Rough figures, taken from calculations and perturbed at random.

For the (+1/0) CTL above the VBM of an Y–Al defect pair (YHf–AlHf) in ferroelectric orthorhombic hafnium(IV) oxide (remark: the host may rearrange around Al_Hf–Y_Hf(+1)), approximate PBE0 yields 0.5 eV.
The approximate HSE number for the (0/-1) CTL above the VBM of a Se–C defect pair (SeS–CS) in 2H-moly disulfide (P6_3/mmc, hexagonal) (remark: C_S–Se_S(-1) has its parts in two layers) is about 0.48 eV.
Q: What is the approximate HSE (-1/-2) CTL above the VBM for B on C's site next to B on C's site in 3C-SiC (F-43m)? A: about 1.41 eV.
System: a Zn–Sb defect pair (ZnSi–SbSi) in elemental silicon-I; functional: approximate r²SCAN; (0/-1) CTL above the VBM: about 0.29 eV.
Within the approximate r²SCAN approximation, the (+2/+1) CTL above the VBM for a Si–Si defect pair (SiGa–SiGa) in zinc-blende gallium monoarsenide (remark: at or just beyond a band edge in HSE06) takes the value about 0.59 eV.
The predicted (-5/-7) CTL above the VBM for a W–La defect pair (WHf–LaZr) in ordered Hf0.5Zr0.5O2 (Pc, monoclinic, ordered alloy) (remark: some electrons of La_Zr–W_Hf(-5) may be the host's own; La_Zr–W_Hf(-5) may not be converged; La_Zr–W_Hf(-7) may not be converged; some electrons of La_Zr–W_Hf(-7) may be the host's own; the host may rearrange around La_Zr–W_Hf(-7)), using approximate r²SCAN, is 4.5 eV.
For a Ta–Ca defect pair (TaZr–CaZr) in monoclinic zirconium(IV) oxide (P2_1/c, monoclinic), approximate r²SCAN gives the (-1/-2) CTL above the VBM as about 4.15 eV.
The short answer is that the approximate r²SCAN (-1/-2) CTL above the VBM for a vacancy–C defect pair (VAl–CAs) in zinc-blende aluminium arsenide (F-43m, cubic) (remark: C_As–v_Al can rearrange into a lower defect) is about 1.28 eV.
Approximate r²SCAN predicts the (0/-1) CTL above the VBM for Al-site Li (LiAl) in corundum (aluminum(III) oxide) to be about 0.9 eV.
For Te on As's site next to a vacancy of As in CuAu-I ordered InGaAs2 (P-4m2, an ordered alloy), the (+2/0) CTL above the VBM expected from approximate HSE is about 0.57 eV.
The table lists the approximate r²SCAN (-1/-2) CTL above the VBM for a vacancy–La defect pair (VO–LaZr) in ZrSiO4 (zirconium(IV) silicate) (I4_1/amd, tetragonal) as 4.90 eV.
For the (-1/-2) CTL above the VBM for an Y–Li defect pair (YAl–LiAl) in wurtzite aluminium nitride, the approximate HSE value is 1.58 eV.
Checked the approximate HSE (-1/-2) CTL above the VBM for Si on Zr's site next to Ti on Zr's site in monoclinic ZrO2 (P21/c) (remark: some electrons of Si_Zr–Ti_Zr(-2) may be the host's own) and got about 5.10 eV.
